These calculated values have been blurred a little, so none is exact

[approximate DFT-HSE06] 4H-carborundum, Ge–vacancy complex (Ge_Si–v_C): complex binding energy (Ge_Si⁰ + v_C⁻¹ ⇌ (Ge_Si-v_C)⁻¹, positive = bound) = 0.28 eV
[approximate DFT-HSE06] monoclinic hafnium(IV) oxide, S–vacancy complex (S_O–v_Hf) (remark: S_O–v_Hf(0) can rearrange into a lower defect; S_O–v_Hf can rearrange into a lower defect; the host may rearrange around v_Hf(0)): complex binding energy (S_O⁰ + v_Hf⁰ ⇌ (S_O-v_Hf)⁰, positive = bound) = 7.13 eV
[approximate DFT-HSE06] β-gallium sesquioxide, Li–Zr complex (Li_Ga–Zr_Ga): complex binding energy (Li_Ga⁺¹ + Zr_Ga⁺¹ ⇌ (Li_Ga-Zr_Ga)⁺², positive = bound) = 0.07 eV
[approximate DFT-HSE06] wurtzite GaN (space group P63mc), F on N's site next to Sc on Ga's site: complex binding energy (F_N⁰ + Sc_Ga⁰ ⇌ (F_N-Sc_Ga)⁰, positive = bound) = 0.23 eV
[approximate DFT-HSE06] alpha-quartz silicon(IV) oxide, Zr–Li complex (Zr_Si–Li_i): complex binding energy (Fermi level in the middle of the gap, positive = bound) = 0.14 eV
[approximate DFT-HSE06] monoclinic ordered Hf0.5Zr0.5O2 (space group Pc, monoclinic), Al–Al complex (Al_Zr–Al_Zr), ordered alloy structure: complex binding energy (Fermi level at the conduction band minimum, positive = bound) = 0.3 eV